Output of a DFT surrogate for known or invented materials (not calculations):

When Cr₈Ni [I4/mmm, tetragonal] is calculated with ML-r2SCAN meta-GGA, the Drude plasma frequency is 2.17 eV. We ran ML-r2SCAN meta-GGA on Ca₂Ga₇Pt [P4̄m2, tetragonal] and found that its Drude plasma frequency is 5.09 eV. We ran ML-r2SCAN meta-GGA on Al₃Si [Pm3̄m, cubic] and found that its Drude plasma frequency is 9.91 eV. We ran ML-r2SCAN meta-GGA on ErFeSe₂ [Cmcm, orthorhombic] and found that its Drude plasma frequency is 1.36 eV. We ran ML-r2SCAN meta-GGA on Al₆LaNi₃ [P2₁/m, monoclinic] and found that its Drude plasma frequency is 3.38 eV. When Ga₉KNi₂ [P6̄2m, hexagonal] is calculated with ML-r2SCAN meta-GGA, the Drude plasma frequency is 4.53 eV. We ran ML-r2SCAN meta-GGA on Ta20Al3Zn2Ga5 [C2] and found that its Drude plasma frequency is 2.45 eV. When Co₁₀Y₉Zr₆ [Pnnm, orthorhombic] is calculated with ML-r2SCAN meta-GGA, the Drude plasma frequency is 1.57 eV. When AgCaPdZn [R3m, rhombohedral] is calculated with ML-r2SCAN meta-GGA, the Drude plasma frequency is 6.00 eV. We ran ML-r2SCAN meta-GGA on TiVPd4 [Pmmm] and found that its Drude plasma frequency is 3.19 eV. When LaCuGe [P-6m2] is calculated with ML-r2SCAN meta-GGA, the Drude plasma frequency is 2.53 eV. When Sr3CaRh [C2/m] is calculated with ML-r2SCAN meta-GGA, the Drude plasma frequency is 2.34 eV. When Si₄TaTi [Amm2, orthorhombic] is calculated with ML-r2SCAN meta-GGA, the Drude plasma frequency is 3.55 eV. When Pm4Ti2Nb3Ga3 [R-3m] is calculated with ML-r2SCAN meta-GGA, the Drude plasma frequency is 2.32 eV. When In₃Sn [C2/m, monoclinic] is calculated with ML-r²SCAN, from the Fermi surface, the ⟨ωp⟩ is 9.34 eV. When Ni₄SiZn₃ [P4/mmm, tetragonal] is calculated with ML-r2SCAN meta-GGA, the plasma energy ħω_p (r2SCAN) is 5.76 eV. We ran ML-r2SCAN meta-GGA on Ba5Ge3F [I4/mcm] and found that its Drude plasma frequency is 1.19 eV. We ran ML-r2SCAN meta-GGA on Rh4Sn5 [P63/mmc] and found that its Drude plasma frequency is 4.51 eV. We ran ML-r2SCAN meta-GGA on Hf₂MgNiRh₄ [R3̄m, rhombohedral] and found that its Drude plasma frequency is 2.71 eV. We ran ML-r2SCAN meta-GGA on AsPt₆Y₂ [R3̄m, rhombohedral] and found that its Drude plasma frequency is 3.60 eV. When MgMn₂Rh₈Sc₃V [C2/m, monoclinic] is calculated with ML-r2SCAN meta-GGA, the Drude plasma frequency is 2.83 eV. When Sc4RhPdCu2 [R-3m] is calculated with ML-r2SCAN meta-GGA, the Drude plasma frequency is 4.93 eV. We ran ML-r2SCAN meta-GGA on BiZn₁₂ [Im3̄, cubic] and found that its Drude plasma frequency is 5.46 eV. We ran ML-r2SCAN meta-GGA on BaPd3AsSb [Cmcm] and found that its Drude plasma frequency is 3.36 eV. We ran ML-r2SCAN meta-GGA on CoFe₃GeRhZr [Pm, monoclinic] and found that its Drude plasma frequency is 2.97 eV. We ran ML-r2SCAN meta-GGA on GaPd₄Ru₂Ti [P4/mmm, tetragonal] and found that its Drude plasma frequency is 3.77 eV. When As₃Fe₂GeTi₂V [I4mm, tetragonal] is calculated with ML-r2SCAN meta-GGA, the plasma energy ħω_p (r2SCAN) is 2.03 eV. We ran ML-r2SCAN meta-GGA on As₃LaV [P6₃/mcm, hexagonal] and found that its Drude plasma frequency is 3.40 eV. When Cu₂PtTiZn [P2₁/m, monoclinic] is calculated with ML-r2SCAN meta-GGA, the Drude plasma frequency is 3.23 eV. We ran ML-r2SCAN meta-GGA on PdRuY [Imma, orthorhombic] and found that its Drude plasma frequency is 4.02 eV. We ran ML-r2SCAN meta-GGA on Mg3ZnGa3 [P4/mmm] and found that its Drude plasma frequency is 8.43 eV. When Ag₄Cu₂Ga [I4/mmm, tetragonal] is calculated with ML-r2SCAN meta-GGA, the Drude plasma frequency is 7.03 eV.